Surrogate-model predictions

hexagonal AlTi4N3(0001) on top of cubic SrTiO3(110) by ML-r2SCAN+rVV10 (remark: this method failed a lab check: work of separation) => ideal work of separation (W_sep) 2.79 J/m^2